Sr$_{2}$Ca$_{2}$BiSbO (I4mm) | ML-r²SCAN+rVV10 shifted to the HSE06 gap | index of refraction along c at a wavelength of 589 nm 3.20
Rb2NaAsO4 (#11) | ML-r²SCAN | valence-band separation E$_{v1}$ − E$_{v2}$ 0.001 eV
YIrAs (Pnma) | ML-r²SCAN | C$_{33}$ 252 GPa
AsRuO$_{3}$ (P6$_{3}$/mmc) | ML-r²SCAN | F$_{vib}$ including zero-point energy at 600 K -50 meV/atom
Mg$_{14}$SnSe$_{16}$ (I4/mmm) | ML-r²SCAN+rVV10 and r²SCAN | hole polaron coupling constant (Froehlich alpha) 1.96
Na$_{4}$Gd$_{9}$Ga$_{3}$Si$_{8}$O$_{36}$ (Cmc2$_{1}$) | ML-r²SCAN+rVV10 | net magnetization 0.001 μB per atom
Y$_{3}$Zr$_{5}$Ge$_{3}$Au$_{10}$ (Amm2) | ML-r²SCAN | unscreened intraband plasma energy 2.46 eV
ZnSn$_{2}$Sb$_{3}$ (P3m1) | ML-r²SCAN+rVV10 | width of the widest forbidden frequency range between phonon bands 6 1/cm
NpBr$_{4}$F (I4/m) | ML-r²SCAN + SOC | CB spin-splitting coefficient α 0.0000 eV Å
C6H6ZnN4O4 (P-1) | ML-r²SCAN+rVV10 | density-of-states mass m$_{d}$* for holes 9.2 m₀
Ba2IrSbN (P4/mmm) | ML-r²SCAN+rVV10 | D$_{calc}$ 7.33 g/cm^3
EuSi$_{3}$NiGe$_{6}$Ir$_{3}$ (I$\bar{4}$m2) | ML-r²SCAN | ε″ (interband, 0.75 eV) 27.3